| Compound | Symmetry | Case | Method | Remark | Result |
|---|---|---|---|---|---|
| YScGe2O7 | C2 | - | ML-r²SCAN | - | ion-clamped dielectric constant 3.5 |
| amorphous As16Si14Sb6S64 | - | - | ML-r²SCAN | a learned potential made the glass | ε$_{s}$ 8 |
| triclinic Sr$_{4}$PtAs$_{2}$ | P1 | (101)-oriented surface | ML-r²SCAN | - | ionization potential 2.7 eV |
| Ca3Fe2(SO3)6 | R-3c | - | ML-r2SCAN+U | - | effective mass (holes) 26 m₀ |
| tetragonal Ta$_{3}$WNi$_{12}$ | P4/mmm | - | ML-r²SCAN | - | bulk modulus B$_{0}$ 248 GPa |
| Rh(001)/wurtzite-structured AlN(11$\bar{2}$0) interface | - | - | ML-r2SCAN+rVV10 with HSE06 band edges | - | φ$_{Bn}$ 3.3 eV |
| W$_{5}$Si$_{3}$(110) [I4/mcm] deposited on GdScO$_{3}$(110) [Pnma] | - | - | ML-r2SCAN+rVV10 | this method failed a lab check | ideal work of separation (W$_{sep}$) 2.1 J/m² |
| a-Te$_{0.77}$Al$_{0.23}$O$_{1.54}$N$_{0.23}$ | - | - | an ML model of a learned potential | - | mass density (ρ) 4.4 g cm⁻³ |
| amorphous Co55B26Fe13Sc6 | - | - | ML-r²SCAN | a learned potential made the glass | formation energy per atom (E$_{form}$) -0.1 eV per atom |
| Ta$_{4}$AlC$_{3}$(0001) [P6$_{3}$/mmc] on top of AlF$_{3}$(10$\bar{1}$4) [R$\bar{3}$c], fit 2 | - | - | ML-r2SCAN+rVV10 with HSE06 band edges | this method failed a lab check | φ$_{Bn}$ 3.0 eV |
| AlGaN$_{2}$(10$\bar{1}$0)/ScIn$_{3}$ interface | - | - | ML-r2SCAN with HSE06 band edges | this method failed a lab check | φ$_{Bn}$ 1.4 eV |
| YCo4Ge2 | Pnnm | (110) surface | an ML model of the study of adsorption in HSE06+D4 (starting from r2SCAN's structures) | - | ΔE_O* (HSE06+D4) -1.6 eV |
| Fe2TiRh | Fm-3m | (110) surface | ML-RPBE | - | RPBE-calculated adsorption energy E$_{ads}$ for CH$_{3}$ 0.4 eV |
| orthorhombic Cu$_{3}$CdSbS$_{5}$ | C222$_{1}$ | - | ML-r2SCAN+rVV10 | - | E$_{form}$ -0.4 eV per atom |
| bilayer of Bi$_{2}$As$_{2}$S | - | - | ML-r2SCAN+rVV10 | this method failed a lab check | work of adhesion (W$_{ad}$) 0.36 J/m² |
| monoclinic Mg$_{5}$GeV$_{12}$O$_{36}$ | C2/m | (110)-oriented surface | ML-r²SCAN | - | surface energy γ 0.6 J/m² |
| a-SiO$_{2}$–Nb$_{2}$O$_{5}$–ZrO$_{2}$ (59.5 mol% SiO$_{2}$, 19 mol% Nb$_{2}$O$_{5}$, 21.4 mol% ZrO$_{2}$) | - | - | ML-r2SCAN+rVV10 | a learned potential made the glass | mass density (ρ) 3.4 g cm⁻³ |
| orthorhombic InAsTe$_{3}$ | Cmc2$_{1}$ | $\mathrm{V_{In}}^{×}$, indium-rich environment | ML-r2SCAN+rVV10 | - | ΔE$_{f}$ 2.2 eV |
| P-3m1 SrZn2As2(0001) on Ibam SiS2(010) | - | - | ML-r2SCAN+rVV10 | this method failed a lab check | ideal work of separation (W$_{sep}$) 0.3 J/m² |
| orthorhombic KHF$_{2}$ | Pnnm | - | ML-HSE06 | - | predicted band gap 9.6 eV |
| Hf5Ge3 on AlAs(001) | - | - | ML-r2SCAN with HSE06 band edges | this method failed a lab check | φ$_{Bn}$ 0.8 eV |
| a-SiO$_{2}$–HfO$_{2}$ (65 mol% SiO$_{2}$, 35 mol% HfO$_{2}$) | - | - | ML-r2SCAN+rVV10 | a learned potential made the glass | elastic modulus 77 GPa |
| triclinic C$_{5}$H$_{6}$O$_{4}$ | P$\bar{1}$ | - | ML-r2SCAN+rVV10 | - | predicted band gap 4.1 eV |
| monoclinic ScInAlN$_{3}$ | Cc | - | ML-r²SCAN | - | total (electronic + ionic) dielectric constant 11 |
| monoclinic LiVO$_{2}$F$_{2}$ | P2$_{1}$ | - | ML-r2SCAN+rVV10 | - | predicted band gap 2.6 eV |
| tetragonal Pr$_{2}$Y$_{4}$Nb$_{5}$V$_{10}$Ni$_{9}$ | I4/mmm | - | ML-r²SCAN | - | plasma energy ħω_p (r2SCAN) 2.2 eV |
| AlGaSb$_{2}$(001)/Sr$_{5}$Ge$_{3}$ interface | - | - | ML-r²SCAN | - | interface energy E$_{int}$ -0.6 J/m² |
| Sr2Ta3NbO8 | Pm | - | ML-r²SCAN | - | rigidity modulus 100 GPa |
| a-Ga$_{11}$As$_{38}$Sb$_{16}$Se$_{35}$ (at.%) | - | - | ML-r2SCAN with HSE06's shift | a learned potential made the glass; this method failed a lab check | predicted Tauc bandgap E$_{g}$ 0.9 eV |
| orthorhombic BaAgAs | Pnma | - | ML-r2SCAN+rVV10 | - | bulk modulus B$_{0}$ 53 GPa |
| tetragonal Ag$_{2}$BeSiSe$_{4}$ | I$\bar{4}$2m | (001)-oriented surface | an ML model of the study of adsorption in HSE06 (starting from r2SCAN+rVV10's structures) | - | E$_{ads}$(S) from HSE06 1.0 eV |
| rhombohedral Ba$_{2}$Ta$_{15}$S$_{32}$ | R$\bar{3}$ | $\mathrm{V_{S}}^{×}$, sulfur-rich environment | ML-r²SCAN | - | ΔE$_{f}$ 3.1 eV |